# Neural-network predictions for materials that may not exist (not simulated directly)

At the ML-r²SCAN+rVV10 with HSE06 band edges level, Pd(111) on Ta2O5(100) (B-type pentoxide structure) shows an electron barrier height of 1.12 eV.
At the ML-r²SCAN+rVV10 with HSE06 band edges level, an Os(0001)/orthorhombic perovskite-type NaTaO3(001) stack shows an electron barrier height of 0.59 eV.
According to ML-r²SCAN+rVV10 with HSE06 band edges, an Ag(001)/M′-fergusonite-type YTaO4(−111) stack has an electron barrier height of 1.55 eV.
According to ML-r²SCAN+rVV10 with HSE06 band edges, Cr(110) on Li2O(110) (antifluorite structure) has an electron barrier height of 2.85 eV.
At the ML-r²SCAN+rVV10 with HSE06 band edges level, a Sb(0001)/β-YF3-type YF3(010) stack shows an electron barrier height of 3.97 eV.
At the ML-r²SCAN+rVV10 with HSE06 band edges level, Cu3Au(111) on NaF(110) (rock salt structure) shows an electron barrier height of 3.74 eV.
At the ML-r²SCAN+rVV10 with HSE06 band edges level, Rh(111) on LiF(110) (rock salt structure) shows an electron barrier height of 6.34 eV.
According to ML-r²SCAN+rVV10 with HSE06 band edges, a TiN(001)/orthorhombic perovskite-type NaTaO3(001) stack has an electron barrier height of -0.03 eV.
According to ML-r²SCAN+rVV10 with HSE06 band edges, a Cu(001)/matlockite-type LaOCl(001) stack has an electron barrier height of 1.57 eV.
At the ML-r²SCAN+rVV10 with HSE06 band edges level, a CuZn(110)/rutile-type MgF2(101) stack shows an electron barrier height of 3.25 eV.
According to ML-r²SCAN+rVV10 with HSE06 band edges, a Sn(100)/GeO2(101) (rutile type) stack has an electron barrier height of 0.61 eV.
According to ML-r²SCAN+rVV10 with HSE06 band edges, a W(110)/rock salt-type SrO(110) stack has an electron barrier height of 0.79 eV.
At the ML-r²SCAN+rVV10 with HSE06 band edges level, a Rh(111)/fluorite-type CeO2(111) stack shows an electron barrier height of 0.90 eV.
At the ML-r²SCAN+rVV10 with HSE06 band edges level, CuZn(110) on Zr-ended CaZrO3(010) (orthorhombic perovskite structure) shows an electron barrier height of 2.27 eV.
According to ML-r²SCAN+rVV10 with HSE06 band edges, an Al(001)/ilmenite-type MgTiO3(10−14) stack has an electron barrier height of 0.73 eV.
At the ML-r²SCAN+rVV10 with HSE06 band edges level, a Mg(0001)/K2NiF4-type Sr2TiO4(001) stack shows an electron barrier height of -0.04 eV.